Estimates, from a fitted model

# ML-estimated direct gap [eV]; ML-estimated temperature of fusion [K]; ML-estimated band-gap energy [eV]
Ag3VSe4 is 1.50 940 1.1
GaBr is 2.68 500 2.5
Al0.9B0.1As is 2.11 1700 2.0
Sn0.88In0.12S is 1.30 960 1.2
Sn0.4Ge0.6S is 1.45 900 1.4
Si0.0498Sn0.9458O is 2.51 1100 1.6
TiEr6Li2Si6O24 is 4.67 1800 4.2
I41/amd Cl4O3 is 3.09 240 3.0
Mo0.99La0.01S2 is 1.83 1600 1.8
La1.1Bi0.9S3 is 1.39 1500 1.0
SrGe7N10 is 3.95 1700 2.9